Estimates, from a fitted model

For each compound: ML-estimated lattice constant a [Angstrom]; ML-estimated formation enthalpy [eV/atom]; ML-estimated Debye temperature [K]; ML-estimated bulk modulus [GPa]; ML-estimated Knoop hardness [HV]
TbB2Rh3 (P6/mmm) | 5.423, -0.73, 491, 226, 1300
MnTa5 (P6/mmm) | 5.305, -0.04, 288, 215, 712
Sr2BiN (P4/nmm) | 4.371, -0.86, 183, 36.7, 200
Cu0.3Ni0.7GaHo2 (I-42d) | 8.83, -0.57, 257, 79, 460
GaAlSb2 (I-42d) | 6.172, -0.24, 284, 57, 430
YErZn2As2O2 (P4mm) | 3.914, -1.98, 306, 87, 544
NaYTe2 (P63/mmc) | 4.360, -1.52, 204, 30.4, 140
Ti2InNb0.96Fe0.04 (P63/mmc) | 5.197, -0.21, 304, 121, 470
PrCu3(NbO3)4 (Im-3) | 7.68, -2.49, 475, 173, 900
TbAgMgP2 (P-3m1) | 4.242, -0.96, 317, 70, 430
Mn0.3Ni1.7Te (Pn-3m) | 7.74, -0.25, 241, 92, 300
Tm0.25Ho1.75CF2 (P-3m1) | 3.909, -2.75, 370, 109, 800
MgTa2F12 (I-42d) | 7.08, -3.43, 263, 26.5, 300
HoTlIn (P-62m) | 5.781, -0.48, 171, 64, 150
Si2CaP2 (P42mc) | 5.359, -0.65, 470, 70, 679
Fe1.235Al0.6Ru0.065Ga0.1 (Pm-3m) | 4.567, -0.23, 465, 153, 682
Cs3Ba4Zr3O9F5 (P63mc) | 5.276, -3.45, 279, 62, 410
TlGa3 (I4/mmm) | 4.186, -0.01, 144, 48.3, 80
Dy3BMoO9 (P63) | 8.47, -3.22, 403, 128, 800
Si5GaH6O4 (R-3) | 9.66, -0.94, 351, 19.9, 350
V1.98Mo0.02O3 (R-3c) | 5.088, -2.54, 590, 183, 1400
K6PS5I (F-43m) | 12.16, -1.31, 192, 18.6, 77
LuOF (R-3m) | 3.798, -4.18, 385, 148, 707
VGa3 (P4/mmm) | 3.959, -0.18, 439, 109, 250